# Output of a DFT surrogate for real and hypothetical materials (not first-principles results)

Calculations on a C atom occupying a P lattice site in SrSi₇P₁₀ (P1, No. 1) with ML-r2SCAN with HSE06 band edges (remark: further charges may be stable) yield an E(0/-1) - E_VBM of 0.21 eV.
Calculations on a Co atom occupying a Hg lattice site in HgZn₃Te₄ (Pmn2₁, No. 31) with ML-HSE06 (remark: further charges may be stable) yield an E(0/-1) - E_VBM of 1.29 eV.
Calculations on a Mg atom occupying a Zn lattice site in Ca₃Zn₃Te₂O₁₂ (Ia-3d, No. 230) with ML-r2SCAN with HSE06 band edges (remark: further charges may be stable) yield an E(0/-1) - E_VBM of 4.56 eV.
Calculations on a vacancy on the P sublattice in TeP₂ (P4₃2₁2, No. 96) with ML-HSE06 (remark: further charges may be stable) yield an E(0/-1) - E_VBM of 0.64 eV.
Calculations on a Si atom occupying a P lattice site in Sr₃La₂P₄ (P2₁/c, No. 14) with ML-HSE06 (remark: further charges may be stable) yield an E(0/-1) - E_VBM of 0.57 eV.
Calculations on a H interstitial in PtS₂ (R-3m, No. 166) with ML-HSE06 (remark: further charges may be stable) yield an E(0/-1) - E_VBM of 1.63 eV.
With ML-r2SCAN+rVV10 with HSE06 band edges, we obtain for N on Te's site in SnTe (Pnma) (remark: further charges may be stable) an E(0/-1) - E_VBM of 0.00 eV.
Calculations on a Sb atom occupying a Te lattice site in CoGeTe (Pbca, No. 61) with ML-r2SCAN with HSE06 band edges (remark: further charges may be stable) yield an E(0/-1) - E_VBM of 0.00 eV.